Estimates, from a fitted model

For each compound: ML-estimated bulk modulus [GPa]; ML-estimated modulus of elasticity [GPa]
palladium chromium arsenide (PdCrAs): 111, 106
Mo0.01Ti0.99B1.97: 253, 579
Ir0.37Co0.63: 252, 328
calcium iron oxide (CaFe4O7): 161, 161
TlGe3: 55, 58
platinum hafnium oxide (Pt0.95Hf0.05O2): 238, 215
CdBiSeO: 65, 62
Ca2NiMoO6: 148, 182